# Properties predicted by machine learning for materials that may not exist

Co2NbGa (P63/mmc); ML-DFT (r2SCAN); negative of the ratio of the real to the imaginary part of the permittivity at 633 nm: 0.00
Ni$_3$Cu$_4$Zn (P4/mmm, no. 123); ML-DFT (r2SCAN); negative of the ratio of the real to the imaginary part of the permittivity at 633 nm: 0.47
Rh$_2$HfPt$_4$Ga$_3$ (Pbca, no. 61); ML-DFT (r2SCAN); negative of the ratio of the real to the imaginary part of the permittivity at 633 nm: 0.00
AlZr$_2$Te$_2$ (I4/mmm, no. 139); ML-r²SCAN+rVV10; negative of the ratio of the real to the imaginary part of the permittivity at 633 nm: 0.02
CuPd$_7$ (Fm$\bar{3}$m, no. 225); ML-DFT (r2SCAN); negative of the ratio of the real to the imaginary part of the permittivity at 633 nm: 0.98
La$_3$Tm$_3$Al$_7$Pd$_3$Pt$_4$ (P$\bar{1}$, no. 2); ML-DFT (r2SCAN); negative of the ratio of the real to the imaginary part of the permittivity at 633 nm: 0.20
Mg$_5$Ni$_2$Pd$_2$Au$_5$ (Ibam, no. 72); ML-DFT (r2SCAN); negative of the ratio of the real to the imaginary part of the permittivity at 633 nm: 0.67
Sr$_3$Ga$_{12}$RePt$_2$Au$_3$ (P6$_3$/mmc, no. 194); ML-DFT (r2SCAN); negative of the ratio of the real to the imaginary part of the permittivity at 633 nm: 0.10
Cu3ZnIn (Cmcm); ML-DFT (r2SCAN); negative of the ratio of the real to the imaginary part of the permittivity at 633 nm: 1.13
AuPdPb (P4mm); ML-DFT (r2SCAN); negative of the ratio of the real to the imaginary part of the permittivity at 633 nm: 0.53
Pt$_3$AgGa$_2$ (P4/mmm, no. 123); ML-DFT (r2SCAN); negative of the ratio of the real to the imaginary part of the permittivity at 633 nm: 0.34
PdTeSe$_3$ (C2/m, no. 12); ML-DFT (r2SCAN); negative of the ratio of the real to the imaginary part of the permittivity at 633 nm: 0.11
Sr$_5$Hf$_3$Ti$_3$Al$_6$Ni$_{12}$ (F$\bar{4}$3m, no. 216); ML-DFT (r2SCAN); negative of the ratio of the real to the imaginary part of the permittivity at 633 nm: 0.05
Au6Zn2Ir (C2/m); ML-DFT (r2SCAN); negative of the ratio of the real to the imaginary part of the permittivity at 633 nm: 0.62
Y9Hf4Zn6Co2Rh12 (P-4m2); ML-DFT (r2SCAN); negative of the ratio of the real to the imaginary part of the permittivity at 633 nm: 0.13
Nb$_3$In$_2$Co$_3$Ge$_4$ (I4/mcm, no. 140); ML-r²SCAN+rVV10; negative of the ratio of the real to the imaginary part of the permittivity at 633 nm: 0.00